formula  symmetry  case  functional  remark  result
Ca₂K₃I₂Cl₅  I4/mmm  -  ML-r2SCAN+rVV10  -  hole mass 3 mₑ
Bi₁₄Rh₃  Fddd  -  ML-r2SCAN+rVV10  -  G-modulus 16 GPa
YIr₂/SiGe (100)  -  -  ML-DFT-r2SCAN  -  interface energy 0.0 J m⁻²
WIrNi₅Re  I4/mmm  -  ML-DFT-r2SCAN  -  bare plasma frequency ωpl 3.9 eV
In₀.₉₃₇₅Ga₀.₀₆₂₅As₀.₉₃₇₅Sb₀.₀₆₂₅/In₀.₇₅Al₀.₂₅As₀.₄₃₇₅P₀.₅₆₂₅ interface (substrate: CdSe₀.₃₁₂₅Te₀.₆₈₇₅(110))  -  -  ML-HSE06+SOC  this method failed a lab check  hole barrier from In₀.₉₃₇₅Ga₀.₀₆₂₅As₀.₉₃₇₅Sb₀.₀₆₂₅ into In₀.₇₅Al₀.₂₅As₀.₄₃₇₅P₀.₅₆₂₅ 0.2 eV
Mg₂GeO₄  P-3m1  magnesium diffusion via vacancies, ion charge: 2, path: the easiest  ML-HSE06 on a learned potential's paths  -  migration barrier Em 0.7 eV
Mo(110) on B-ended AlB2(10−14) (aluminium diboride structure)  -  -  ML-r2SCAN+rVV10  this method failed a lab check  work of separation 4.2 J m⁻²
(0001)-oriented Al₆Pt₂Ni surface  P-3m1  -  ML-DFT-r2SCAN  -  surface energy per unit area 1.4 J m⁻²